ML-r²SCAN predicts that Sc4AuPSe2 (P2/m) has an interband ε2 at 5 eV of 8.2. ML-r2SCAN + spin-orbit coupling gives C10H18N2O2 (P-1) a k-linear conduction-band spin-splitting coefficient of 0.000 eV Å. ML-r²SCAN predicts that Fe3Ni5Si (P4/mmm) has an interband ε2 at 0.5 eV of 60. ML-r2SCAN+rVV10 shifted to the HSE06 gap gives Rb2PdCl5 (P4/mmm) a Δn (long-wavelength limit) of 1.9.